Neural-network predictions

When Mg3Sc8Ti3N11 (space group Cm) is calculated with ML-r2SCAN, the B_0 is 171 GPa.
When YbAl3AmO7 (space group Cmm2) is calculated with ML-r2SCAN, the B_0 is 136 GPa.
When Au₁₂Rh₂Zn₆Al₆Ca₃ (space group P6₃/mmc, #194) is calculated with ML-r2SCAN, the B_0 is 108 GPa.
We ran ML-r2SCAN on Ag₈K₃Te₆ (space group C2/m, #12) and found that its B_0 is 28.5 GPa.
When GaTiO3 (space group Pnma) is calculated with ML-r2SCAN+U, the B_0 is 197 GPa.
When Zr₈ON₁₀ (space group R-3m, #166) is calculated with ML-r2SCAN, the B_0 is 200 GPa.
When Ti₆NSb₂ (space group P-62m, #189) is calculated with ML-r2SCAN, the B_0 is 135 GPa.
We ran ML-r2SCAN on TaTi₂HfN₄ (space group Cmcm, #63) and found that its B_0 is 294 GPa.
We ran ML-r2SCAN on SnAl₄Co₂Hf₄ (space group P2/m, #10) and found that its B_0 is 127 GPa.
We ran ML-PBEsol on Ni₁₂As₅ (space group Fmmm, #69) and found that its B_0 is 192 GPa.
When ZnCu₃Y₄ (space group Pmmm, #47) is calculated with ML-r2SCAN, the B_0 is 73 GPa.
We ran ML-r2SCAN on ZnCaO₂ (space group Pna2₁, #33) and found that its B_0 is 101 GPa.